(100)-oriented WO3 surface (Pnma), from the bulk band edges / ML-HSE06 / ionisation energy 9.5 eV
ZnZrNb2O8 (P2/c) / ML-r²SCAN / predicted Eg 3.8 eV
amorphous Ta0.6Al0.4O2.1 on monolayer MoTe2 / ML-r²SCAN with hybrid band edges (remark: a learned potential made the glass; this method failed a lab check) / band offset CBM(insulator) − CBM(semiconductor) 0.9 eV
Al3CaSr3 (C2/m) / ML-r²SCAN / predicted Eg 0.0 eV
Cu (P63/mmc), dilute Ti solute / ML-r²SCAN / ΔH_sol (elemental solute reference) 0.2 eV
cubic AlP(110) deposited on cubic ScAuSn(110) / ML-r²SCAN+rVV10 with HSE06 band edges / band offset VBM(film) − VBM(substrate) -1.7 eV
a-Zr0.44Hf0.4Al0.16O1.213N0.472 / ML-r²SCAN with HSE06's shift (remark: a learned potential made the glass; this method failed a lab check) / predicted optical band gap Eg from the Tauc plot 3.6 eV
YScS3 (P21/m) / ML-r²SCAN and r²SCAN+rVV10 / optical permittivity ε_opt 6.3
Rh3O6H (Pmn21) / ML-r²SCAN / enthalpy of formation -0.9 eV/atom
a-Ga12Se88 / ML-r²SCAN with HSE06's shift (remark: a learned potential made the glass; this method failed a lab check) / predicted optical band gap Eg from the Tauc plot 1.3 eV
(001)-oriented TlSb15Br48 surface (Cm) / ML-r²SCAN+rVV10 / γ_surf 0.1 J/m^2
Pt2Nb8Ta3 (P-1), Ta and Pt on each other's sites, charge: 0 / ML-r²SCAN / site-exchange energy for two neighboring atoms 0.1 eV
amorphous Ge7Si7Se46Te40 / ML-r²SCAN+D3 (remark: a learned potential made the glass) / predicted Eg excluding tail states 1.2 eV
WGe2/AlGaN2(000-1) / ML-r²SCAN with HSE06 band edges (remark: this method failed a lab check) / Schottky barrier Φn 1.5 eV
Sb (R-3m), dilute Sn solute / ML-r²SCAN+rVV10 / ΔH_sol (elemental solute reference) 0.1 eV
(100)-oriented K7Cl9 surface (Pa-3) / ML-r²SCAN+rVV10 / ionisation energy 6.4 eV